Estimated by a model fitted to DFT

[ML-hybrid DFT (HSE06)] quartz (SiO2) (space group P3_221, no. 154), Re_Si-V_Si pair: binding energy E_b for neutral pair from neutral constituents (energy released on pairing) = 4.31 eV
[ML-estimated hybrid DFT (HSE06)] periclase (MgO), F_O-In_Mg pair: binding energy E_b for Fermi level in the middle of the gap (energy released on pairing) = -0.64 eV